# Approximate values from a learned model for real and hypothetical materials

Cs₂NaRhF₆ [Fm3̄m]
functional: ML-r2SCAN
elastic constant (C11): 77 GPa

Sc₄AgGa₁₂ [Im3̄m]
functional: ML-r2SCAN
elastic constant (C11): 139 GPa

BaSr₂Au₄ [Immm]
functional: ML-r2SCAN
elastic constant (C11): 70 GPa

Zn₅In₄As₄Te₅ [Cmc2₁]
functional: ML-r2SCAN+rVV10
elastic constant (C11): 92 GPa

LiGaS₂ [R3̄m]
functional: ML-r2SCAN
elastic constant (C11): 142 GPa

BaCrTe₄ [C2/m]
functional: ML-r2SCAN+rVV10
elastic constant (C11): 44 GPa

Ir₄LaMg₅ [P4/mmm]
functional: ML-r2SCAN
elastic constant (C11): 156 GPa

Zr₂Mn₂Zn₂Ga₅Pt₂ [F4̄3m]
functional: ML-r2SCAN
elastic constant (C11): 194 GPa

Sc4V13C2O17 [P-43m]
functional: ML-r2SCAN
elastic constant (C11): 334 GPa

Li₃InAg₃BS₁₆ [I4mm]
functional: ML-r2SCAN
elastic constant (C11): 54 GPa

ScAlAu₂ [P4/mmm]
functional: ML-r2SCAN
elastic constant (C11): 155 GPa

RbFeW2O8 [P-3m1]
functional: ML-r2SCAN
elastic constant (C11): 101 GPa

Co₃AuAl₂ [P4/mmm]
functional: ML-r2SCAN
elastic constant (C11): 245 GPa

Sc₆Pb₂OS₃ [C2/m]
functional: ML-r2SCAN
elastic constant (C11): 144 GPa

Cs3Tm3Se2S4 [R-3m]
functional: ML-r2SCAN
elastic constant (C11): 83 GPa

YCo₂Cu₂ [I4/mmm]
functional: ML-r2SCAN
elastic constant (C11): 179 GPa